Learned estimates of DFT results for known or invented materials.

ML-hybrid DFT (HSE06) gives Rh2S2IBr [P-1] an optical anisotropy Δn of 0.85.
ML-hybrid DFT (HSE06) gives monoclinic La$_2$O$_2$(SeO$_4$) [C2/c, no. 15] an optical anisotropy Δn of 0.04.
ML-DFT (r2SCAN) gives Hg3AsSe4Br [P63mc] an optical anisotropy Δn of 0.56.
ML-hybrid DFT (HSE06) gives Sc2Cu2O5 [Pna21] an optical anisotropy Δn of 0.09.
ML-hybrid DFT (HSE06) gives cubic GeS$_2$ [Fd$\bar{3}$m, no. 227] an optical anisotropy Δn of 0.00.
ML-r2SCAN and r2SCAN+rVV10 predicts that triclinic ZnGa$_2$Se$_3$S [P1, no. 1] has an optical anisotropy Δn of 0.04.
ML-hybrid DFT (HSE06) predicts that orthorhombic BaLa$_2$TiN$_4$ [Cmcm, no. 63] has an optical anisotropy Δn of 0.08.
ML-hybrid DFT (HSE06) predicts that rhombohedral Mg$_2$Mn$_2$Fe$_3$Ge$_3$RhO$_{16}$ [R$\bar{3}$m, no. 166] has an optical anisotropy Δn of 0.04.